Compound, Symmetry, Theory, K0 [GPa]
PbPr2S4, Cc, ML-r²SCAN+rVV10, 63
SrCa6P6O23, C2/m, ML-r²SCAN, 83